Approximate values from a learned model for known or invented materials (not calculations).

Crystal, Theory, Remark, n-type Schottky barrier [eV]
Rh/H-terminated diamond(001) stack, ML-r2SCAN with HSE06 band edges, this method failed a lab check, 4.80
AuZn/AlGaN2(10-10) stack, ML-r2SCAN with HSE06 band edges, this method failed a lab check, 2.06
"NbH2 on Si(111), with segregated C", ML-r2SCAN with HSE06 band edges, this method failed a lab check, 0.40
RuO2 on AlGaN2(0001), ML-r2SCAN with HSE06 band edges, this method failed a lab check, 1.94
Ti3Cu4/diamond(111) stack, ML-r2SCAN with HSE06 band edges, this method failed a lab check, 3.94
ScAu/β-Ga2O3(100) stack, ML-r2SCAN with HSE06 band edges, this method failed a lab check, 0.04
YB2/AlN(0001) stack, ML-r2SCAN with HSE06 band edges, this method failed a lab check, 3.08
MgPd3 on H-terminated diamond(111), ML-r2SCAN with HSE06 band edges, this method failed a lab check, 4.50
La5Si3 on Ga2AsP(001), ML-r2SCAN with HSE06 band edges, this method failed a lab check, 0.76
BaSi on GaN(0001), ML-r2SCAN with HSE06 band edges, this method failed a lab check, 0.35
TiS/AlN(0001) stack, ML-r2SCAN with HSE06 band edges, this method failed a lab check, 1.63
LaNi5/InGaP2(001) stack, ML-r2SCAN with HSE06 band edges, this method failed a lab check, 0.62
"ScGe/Si(110) stack, with Au segregation", ML-r2SCAN with HSE06 band edges, this method failed a lab check, 0.47
ZrCr2 on Ga2AsP(001), ML-r2SCAN with HSE06 band edges, this method failed a lab check, 0.91
MoB on 4H-SiC(000-1), ML-r2SCAN with HSE06 band edges, this method failed a lab check, 1.24
RhGa/AlAs(001) stack, ML-r2SCAN with HSE06 band edges, this method failed a lab check, 0.95
ZrW2/InAlP2(001) stack, ML-r2SCAN with HSE06 band edges, this method failed a lab check, 0.92
Ti4P3/Si(111) stack, ML-r2SCAN with HSE06 band edges, this method failed a lab check, 0.34
Ti3Ga/ZnO(10-10) stack, ML-r2SCAN with HSE06 band edges, this method failed a lab check, -0.30
"ZrRh3/Si(110) stack, with Te segregation", ML-r2SCAN with HSE06 band edges, this method failed a lab check, 0.43
TiNi on diamond(111), ML-r2SCAN with HSE06 band edges, this method failed a lab check, 3.98
Ta5B6 on β-Ga2O3(001), ML-r2SCAN with HSE06 band edges, this method failed a lab check, 0.27
Gd/SiGe(110) stack, ML-r2SCAN with HSE06 band edges, this method failed a lab check; 4f levels left out, 0.60
YPt3/ZnO(10-10) stack, ML-r2SCAN with HSE06 band edges, this method failed a lab check, -0.21
Ru/SiGe(110) stack, ML-r2SCAN with HSE06 band edges, this method failed a lab check, 0.65
Mg2La/Ge(110) stack, ML-r2SCAN with HSE06 band edges, this method failed a lab check, 0.59
Ni2B/Ge(001) stack, ML-r2SCAN with HSE06 band edges, this method failed a lab check, 0.59
NbH2 on InP(001), ML-r2SCAN with HSE06 band edges, this method failed a lab check, 0.27
Zr3Si2 on ZnO(10-10), ML-r2SCAN with HSE06 band edges, this method failed a lab check, -0.20
MoRh3 on AlN(10-10), ML-r2SCAN with HSE06 band edges, this method failed a lab check, 3.05
"YIr2/Si(001) stack, with Te segregation", ML-r2SCAN with HSE06 band edges, this method failed a lab check, 0.39
YIr2/CdSe(10-10) stack, ML-r2SCAN with HSE06 band edges, this method failed a lab check, -0.29